Output of a DFT surrogate for possibly hypothetical materials:

Compound & Space group & Theory & Remark & Result \\
\hline
orthorhombic YLa3Si4 & Pmm2 & ML-DFT-r2SCAN & - & incompressibility 75 GPa \\
triclinic C14H14BaN2O8 & P-1 & ML-r2SCAN+rVV10 and HSE06 & - & electronic dielectric constant 2.82 \\
NiPd4C3Se3O9 & R-3 & ML-DFT-r2SCAN & - & shear elastic modulus 20.3 GPa \\
interface of AlGaP (Al content 93.75%) with Al0.625Ga0.375As0.125P0.875 grown on GaAs(110) & - & ML-HSE06 with spin–orbit coupling & this method failed a lab check & conduction band lineup (Al0.625Ga0.375As0.125P0.875 measured from Al0.9375Ga0.0625P) 0.19 eV \\
monoclinic BeRb2GeTe4 & C2/c & ML-r2SCAN+rVV10 & - & lattice contribution to the thermal conductivity at 300 K (directional average, single isotope per element, r2SCAN + BTE) 0.45 W/m·K \\
a-(TiO2)0.883(Nb2O5)0.117 & - & ML-r2SCAN+rVV10 & a learned potential made the glass & elastic modulus (E) 111 GPa \\
Pt2Te3/4H-SiC(0001) interface & - & ML-DFT-r2SCAN & - & specific interfacial energy 0.87 J/m^2 \\
ZnSe/In0.1875Al0.5Ga0.3125As on InP(001) & - & ML-HSE06 with spin–orbit coupling & this method failed a lab check & valence band lineup (ZnSe measured from In0.1875Al0.5Ga0.3125As) -0.59 eV \\
a-(TeO2)0.67(HfO2)0.33 & - & ML-DFT-r2SCAN & a learned potential made the glass & static dielectric constant 17.3 \\
amorphous Si20As10S70 & - & ML-r2SCAN+D3 & a learned potential made the glass & predicted gap without tail states 2.68 eV \\
orthorhombic NaBr7 & Imm2 & ML-r2SCAN+rVV10 & - & me* 0.76 mₑ \\
Rb2NaPbF6 & P1 & ML-DFT-r2SCAN & - & me* 3.1 mₑ \\